Estimated by a model fitted to DFT

[ML-r2SCAN] tetragonal ZrO2, interstitial Te atoms in charge state +2: migration barrier = 1.57 eV
[ML-estimated HSE06] ZnS (F-43m), migration of interstitial lutetium, zinc-blende, charge +3: energy barrier for diffusion (excluding formation) = 1.37 eV
[surrogate r2SCAN] YOF (R-3m), Sr on Y moving with a neighbouring V_Y, q = -4, rhombohedral: migration enthalpy = 2.96 eV
[ML-r2SCAN] HfO2 (P21/c), +1 state of In on interstitial sites, monoclinic: kinetic barrier to long-range diffusion = 2.2 eV